Estimates, from a fitted model

# ML-estimated hardness [GPa]; ML-estimated mean atomic volume [Å³]; ML-estimated Debye temperature θ_D [K]; ML-estimated total thermal conductivity [W/(m K)]
Ti0.3Cr2.7S4 is 5.4 16.8 393 2.5
VNi7 is 2.80 11.0 464 34
Sr2NbBiO6 is 5.5 14.7 356 1.2
Hf1.9Zr0.1Ge is 8.6 19.3 317 15
LaMn4Al8 is 7.4 16.0 470 8
In2CoSe4 is 2.33 26 194 2.2
CrSe3 (space group Pnma) is 2.36 21 228 2.4
Gd2.99Nd0.01Sc1.994Cr0.006Ga3O12 is 11.7 12.7 483 3.8
SrGa4Se7 is 3.73 25 226 0.70
Cs2TiAg2Te4 is 1.63 35 138 0.47
Ag1.99Cu0.01Zn0.96Fe0.04SnS4 is 2.11 23 233 1.0
TaNbGe is 8.3 16.7 351 14
NaH2AsO4 is 1.61 11.7 342 1.9
SrTl8Sn6Pb3 is 0.87 29 119 11
Ni2H6Zn is 3.10 6.6 487 31
Fe3Si4 is 12.5 12.2 651 9
ErRuGe is 6.1 18.0 295 7.6
Sr0.3Ca0.7Al2Ge2 is 4.46 22 356 4.4
Nb9.41Co3.59 is 8.1 16.0 377 17
Zr3Si is 9.5 20 312 6.6
HfGdTaTiZrC5 is 16.7 12.8 517 15
K3SrTiPO7 is 4.71 15.1 404 1.3
Mg0.102Ni0.918O2 (space group P-3m1) is 10.3 10.4 453 22
Hf0.95Mn0.05NbTiVZr is 3.60 19.0 208 12